Surrogate-model predictions

formula & method & remark & result \\
\hline
LaRh(001) [Cmcm]/Gd₂BiO₂(001) [I4/mmm] junction & surrogate r2SCAN+rVV10 & - & work of separation (WoS) 2.37 J/m^2 \\
R3m NiS(02-21) on I-42d CuBS2(110) & surrogate r2SCAN+rVV10 & this method failed a lab check: work of separation & work of separation (WoS) 1 J/m^2 \\
Ba₃P₂O₈(0001) [R3̄m]/LiBr(110) [Fm3̄m] junction & surrogate r2SCAN+rVV10 & - & work of separation (WoS) 0.27 J/m^2 \\
La(0001) [P6₃/mmc]/RbLaO₂(0001) [R3̄m] junction & surrogate r2SCAN+rVV10 & this method failed a lab check: work of separation & work of separation (WoS) 0.26 J/m^2 \\
Ti₃InN(100) [Pm3̄m]/ThS₂(100) [Pnma] junction & surrogate r2SCAN+rVV10 & this method failed a lab check: work of separation & work of separation (WoS) 1.84 J/m^2 \\
I4/mmm TiAl3(112) on P63/mmc Os(0001) & surrogate r2SCAN+rVV10 & - & work of separation (WoS) 4.57 J/m^2 \\
VTc(110) [Pm3̄m]/TaMoN(001) [P4/nmm] junction & surrogate r2SCAN+rVV10 & - & work of separation (WoS) 3.05 J/m^2 \\
P63/mmc TlInS2(10-10) on R-3m Bi2Te2Se(0001) & surrogate r2SCAN+rVV10 & - & work of separation (WoS) 0.22 J/m^2 \\
TiC(100) [Fm3̄m]/Cu₂CdSnTe₄(001) [I4̄2m] junction & surrogate r2SCAN+rVV10 & this method failed a lab check: work of separation & work of separation (WoS) 1.08 J/m^2 \\
I4/mmm ZrAl3(001) on P63/mmc Ti2GaN(0001) & surrogate r2SCAN+rVV10 & - & work of separation (WoS) 4.12 J/m^2 \\
W(110) deposited on Ta₃N₅(011) & surrogate r2SCAN+rVV10 & this method failed its lab check & interfacial cleavage energy 2.56 J/m^2 \\
TbHg(100) [Pm3̄m]/Ac(100) [Fm3̄m] junction & surrogate r2SCAN+rVV10 & - & work of separation (WoS) 2 J/m^2 \\
Pnma SrNbO3(100) on Pm-3m LaCd(100) & surrogate r2SCAN+rVV10 & - & work of separation (WoS) 1.7 J/m^2 \\
Ir₃Si(001) [I4/mcm]/NbIr(110) [P4/mmm] junction & surrogate r2SCAN+rVV10 & - & work of separation (WoS) 5.83 J/m^2 \\
C2/m Zn2V2O7(021) on I-42d AgAlS2(110) & surrogate r2SCAN+rVV10 & - & work of separation (WoS) 0.8 J/m^2 \\
Fm-3m HgPo(110) on Pm-3m VTc(111) & surrogate r2SCAN+rVV10 & - & work of separation (WoS) 2.76 J/m^2 \\
Rh(111) on NbN(001) (rock salt structure) & surrogate r2SCAN+rVV10 & this method has passed no lab check, and failed one on pairs that react & interfacial cleavage energy 3.73 J/m^2 \\
ZnSe(100) [F4̄3m]/Ag₂SO₄(011) [Fddd] junction & surrogate r2SCAN+rVV10 & - & work of separation (WoS) 1.06 J/m^2 \\
ZrTe₂(0001) [P3̄m1]/TaAs(103) [I4₁md] junction & surrogate r2SCAN+rVV10 & - & work of separation (WoS) 0.42 J/m^2 \\
SrTl(111) [Pm3̄m]/Ge₂ON₂(100) [Cmc2₁] junction & surrogate r2SCAN+rVV10 & this method failed a lab check: work of separation & work of separation (WoS) 3.02 J/m^2 \\
Pnma GeS(100) on R3m GeTe(11-20) & surrogate r2SCAN+rVV10 & - & work of separation (WoS) 0.39 J/m^2 \\
RuO₂(101) [P4₂/mnm]/Nb₃Se₄(112̄0) [P6₃/m] junction & surrogate r2SCAN+rVV10 & - & work of separation (WoS) 1.23 J/m^2 \\
Pt(111) deposited on WSi-terminated W₅Si₃(110) & surrogate r2SCAN+rVV10 & this method has passed no lab check, and failed one on pairs that react & interfacial cleavage energy 5.15 J/m^2 \\
Ge₂Sb₂Te₅(0001) [P3̄m1]/LaCuO₂(011̄2) [R3̄m] junction & surrogate r2SCAN+rVV10 & - & work of separation (WoS) 0.42 J/m^2 \\
CaAg(001) [Cmcm]/BaHfN₂(001) [P4/nmm] junction & surrogate r2SCAN+rVV10 & this method failed a lab check: work of separation & work of separation (WoS) 0.73 J/m^2 \\
LaCuOSe(101) [P4/nmm]/Sr₂Ge(010) [Pnma] junction & surrogate r2SCAN+rVV10 & - & work of separation (WoS) 1.31 J/m^2 \\
HoRh(100) [Pm3̄m]/YSi₂(001) [I4₁/amd] junction & surrogate r2SCAN+rVV10 & - & work of separation (WoS) 4.1 J/m^2 \\
I4/mcm W5Si3(110) on F-43m ZnTe(110) & surrogate r2SCAN+rVV10 & this method failed a lab check: work of separation & work of separation (WoS) 1.74 J/m^2 \\
TiTe₂(0001) [P3̄m1]/SrGa₂Te₄(110) [Cccm] junction & surrogate r2SCAN+rVV10 & this method failed a lab check: work of separation & work of separation (WoS) 0.24 J/m^2 \\
Pt₃Sn(111) deposited on NiSi₂(110) & surrogate r2SCAN+rVV10 & this method has passed no lab check, and failed one on pairs that react & interfacial cleavage energy 2.9 J/m^2 \\
Zr(0001) [P6₃/mmc]/SrZn₂P₂(0001) [P3̄m1] junction & surrogate r2SCAN+rVV10 & this method failed a lab check: work of separation & work of separation (WoS) 2.31 J/m^2 \\
V₃Sb(110) [Pm3̄n]/NbGe₂(101̄0) [P6₂22] junction & surrogate r2SCAN+rVV10 & - & work of separation (WoS) 5.14 J/m^2 \\